# Neural-network predictions for possibly hypothetical materials (not first-principles results)

Calculations on B3 Rb1 in P2$_1$/c, monoclinic with ML-r2SCAN meta-GGA yield a lower limit of lattice thermal conductivity of 1.15 W/(m·K). With ML-r2SCAN+rVV10, we obtain for Ge1 K3 S1 Se7 in P$\bar{1}$, triclinic a predicted change in band gap per unit volumetric strain of 0.76 eV. With ML-r2SCAN+U, we obtain for Ca5 Mn1 O6 in C2/m, monoclinic a predicted derivative of the smallest direct gap with respect to ln V of 4.05 eV. With ML-r2SCAN meta-GGA, we obtain for Au1 Er1 Gd1 N1 O3 in Cc, monoclinic a largest phonon band gap of 28 cm^-1.